Learned estimates of DFT results for possibly hypothetical materials (not calculations)

Calculations on AgTaN2 [P31m] with ML-DFT-r2SCAN yield a G-modulus of 50 GPa.